Estimates, from a fitted model

For each compound: ML-estimated band gap [electronvolts]; ML-estimated temperature of fusion [K]
Bi0.04S0.003Te0.057Pb0.98Se0.98, 0.22 1266
Dy0.56Ca0.44MnO3, 1.30 1969
Ba3Ce3SnSb2O13, 2.76 1713
AlGaCu0.1Ag1.9Te4, 1.70 1054
Mg2SeS, 4.67 1813
Li2Zn5Si4O14, 5.57 1533
MgZnGeO4 (Pnma), 4.98 1735
RbSbTeO6, 2.92 1515